Estimated by a model fitted to DFT

P6/mmm LaZn5(0001) on Pm-3m MgAg(110) / estimated r²SCAN+rVV10 / work of separation 2.25 J/m²
OsO$_{2}$(101) (rutile structure) covered by NiAl(110) / estimated r²SCAN+rVV10 (remark: this method has passed no lab check, and failed one on pairs that react) / work of separation 2.79 J/m²
Ta$_{2}$Se$_{3}$(10$\bar{1}$)/Zr$_{3}$Al$_{3}$C$_{5}$(0001) / estimated r²SCAN+rVV10 / work of separation 1.51 J/m²
FeSi(110)/Sr$_{2}$GeSe$_{4}$(100) / estimated r²SCAN+rVV10 / work of separation 0.89 J/m²
NiSi(001)/Nb$_{3}$Si$_{2}$(110) / estimated r²SCAN+rVV10 / work of separation 4.2 J/m²
Ti$_{3}$AlN(110)/CrB(010) / estimated r²SCAN+rVV10 / work of separation 5.76 J/m²
NbSe$_{2}$(0001)/MgI$_{2}$(0001) / estimated r²SCAN+rVV10 (remark: this method failed a lab check: work of separation) / work of separation 0.23 J/m²
Ca$_{3}$Ti$_{2}$O$_{7}$(100)/RbI(100) / estimated r²SCAN+rVV10 / work of separation 0.36 J/m²